Surrogate-model predictions

1. MgPd(111) (Pm-3m) on top of lithium hydride (100) (Fm-3m): ML-estimated r2SCAN+rVV10 (remark: this method failed a lab check: work of separation) W_sep 1.2 J/m^2
2. CuAu(001) (P4/mmm) on top of Na2PtO2(011) (Immm): ML-estimated r2SCAN+rVV10 (remark: this method failed a lab check: work of separation) W_sep 0.7 J/m^2
3. calcium fluoride (110) (Fm-3m) on top of gallium(III) selenide (010) (Cc): ML-estimated r2SCAN+rVV10 W_sep 0.8 J/m^2
4. Sc3InN(110) (Pm-3m) on top of LaPt2(110) (Fd-3m): ML-estimated r2SCAN+rVV10 W_sep 2.9 J/m^2
5. terbium nitride (100) (Fm-3m) on top of scandium tantalate (010) (P2/c): ML-estimated r2SCAN+rVV10 W_sep 1.7 J/m^2
6. Pm-3m TiRu(110) on Fm-3m PbSe(100): ML-estimated r2SCAN+rVV10 (remark: this method failed a lab check: work of separation) W_sep 2.3 J/m^2
7. CaAg(001) (Cmcm) on top of cesium chloride (110) (Pm-3m): ML-estimated r2SCAN+rVV10 (remark: this method failed a lab check: work of separation) W_sep 0.6 J/m^2
8. C2/m Sr2Ru3O10(10-1) on Fm-3m Pt(110): ML-estimated r2SCAN+rVV10 W_sep 2.4 J/m^2
9. P63/mmc Ti2AlN(0001) on P4/mmm CoPt(100): ML-estimated r2SCAN+rVV10 W_sep 5.7 J/m^2
10. zirconium monotelluride (11-20) (P-6m2) on top of antimony triiodide (0001) (R-3): ML-estimated r2SCAN+rVV10 (remark: this method failed a lab check: work of separation) W_sep 1.1 J/m^2
11. aluminum(001)–rock salt-structured vanadium carbide (001) interface: ML-estimated r2SCAN+rVV10 (remark: this method has passed no lab check, and failed one on pairs that react) W_sep 1.8 J/m^2
12. niobium digermanide (10-10) (P6222) on top of PaIr3(100) (Pm-3m): ML-estimated r2SCAN+rVV10 W_sep 4.3 J/m^2